According to ML-r2SCAN+rVV10, O6ReU (P212121) has an estimated band gap of 0.27 eV.